# Approximate values from a learned model for known or invented materials

1. ZnCa3ON2 [P4/mmm]: ML-HSE electronic permittivity 4.69